# Neural-network predictions (not simulated directly)

At the ML model of a dielectric-dependent hybrid + spin-orbit coupling level, the AgTa₀.₂₅Sb₀.₇₅O₃/BiAl₀.₂₅Sc₀.₇₅O₃ heterojunction (substrate: AgTa₀.₂₅Sb₀.₇₅O₃(001)) (remark: this method failed a lab check) shows a CBO (BiAl₀.₂₅Sc₀.₇₅O₃ relative to AgTa₀.₂₅Sb₀.₇₅O₃) of 1.68 eV.